These calculated values have been blurred a little, so none is exact

Task: estimate the approximate HSE06 result for an Ag_Cd substitution paired with an As_Te substitution in zinc-blende CdTe.
Answer: energy released by the reaction Ag_Cd(-1) + As_Te(-1) → Ag_Cd–As_Te(-2) -0.77 eV